Approximate values: calculated results with some random noise added.

Next is the SiC(110) [F$\bar{4}$3m]/CuGaO$_{2}$(01$\bar{1}$2) [R$\bar{3}$m] heterointerface, where approximate r²SCAN+rVV10 with HSE06 band edges puts the E$_{c}$(SiC) - E$_{c}$(CuGaO$_{2}$) at about -0.4 eV.
With exchange and correlation described by approximate r²SCAN+rVV10 with HSE06 band edges, the E$_{c}$(Ba$_{2}$ZrS$_{4}$) - E$_{c}$(CdS) for the Ba$_{2}$ZrS$_{4}$(001) [I4/mmm]/CdS(11$\bar{2}$0) [P6$_{3}$mc] heterointerface is -1.05 eV.
For reference, the approximate r²SCAN+rVV10 with HSE06 band edges E$_{c}$(LaOBr) - E$_{c}$(CdS) for the LaOBr(001) [P4/nmm]/CdS(100) [F$\bar{4}$3m] heterointerface is 1.69 eV.
The value we adopt for the approximate r²SCAN+rVV10 with HSE06 band edges E$_{c}$(Sr$_{2}$TiO$_{4}$) - E$_{c}$(WSe$_{2}$) of the Sr$_{2}$TiO$_{4}$(001) [I4/mmm]/WSe$_{2}$(0001) [P6$_{3}$/mmc] heterointerface is about 1.7 eV.
Checked the approximate r²SCAN+rVV10 with HSE06 band edges E$_{c}$(LaCrO$_{3}$) - E$_{c}$(ScF$_{3}$) for a LaCrO₃(100)/ScF₃(110) junction and got -0.27 eV.
Approximate r²SCAN+rVV10 with HSE06 band edges E$_{c}$(GeSe) - E$_{c}$(Te$_{2}$SO$_{7}$) for the GeSe(100) [Pnma]/Te$_{2}$SO$_{7}$(110) [Pmn2$_{1}$] heterointerface: about -0.30 eV.
Within the approximate r²SCAN+rVV10 with HSE06 band edges approximation, the E$_{c}$(Ba$_{4}$Sb$_{2}$O) - E$_{c}$(Tm$_{2}$O$_{2}$S) for I4/mmm Ba4Sb2O(001) on P-3m1 Tm2O2S(01-11) (remark: 4f levels left out) takes the value -1.4 eV.
In this work, the E$_{c}$(Ag$_{2}$SiO$_{3}$) - E$_{c}$(BP) for P212121 Ag2SiO3(010) on F-43m BP(110) at the approximate r²SCAN+rVV10 with HSE06 band edges level is about -0.57 eV.
According to approximate r²SCAN+rVV10 with HSE06 band edges, the E$_{c}$(BaZrO$_{3}$) - E$_{c}$(MoSe$_{2}$) for Pm-3m BaZrO3(100) on P63/mmc MoSe2(0001) equals about 2.60 eV.
Within the approximate r²SCAN+rVV10 with HSE06 band edges approximation, the E$_{c}$(BaSi$_{2}$O$_{5}$) - E$_{c}$(BP) for Pnma BaSi2O5(100) on F-43m BP(110) takes the value 4.3 eV.
Turning to the BaO$_{2}$(001) [I4/mmm]/Bi$_{2}$Te$_{3}$(0001) [R$\bar{3}$m] heterointerface, the approximate r²SCAN+rVV10 with HSE06 band edges E$_{c}$(BaO$_{2}$) - E$_{c}$(Bi$_{2}$Te$_{3}$) amounts to 3.0 eV.
System: Immm CsO(011) on R-3m MgCN2(01-12); functional: approximate r²SCAN+rVV10 with HSE06 band edges; E$_{c}$(CsO) - E$_{c}$(MgCN$_{2}$): about 1.56 eV.
System: the GaN(11$\bar{2}$0) [P6$_{3}$mc]/HfO$_{2}$(210) [Pca2$_{1}$] heterointerface; functional: approximate r²SCAN+rVV10 with HSE06 band edges; E$_{c}$(GaN) - E$_{c}$(HfO$_{2}$): -0.9 eV.
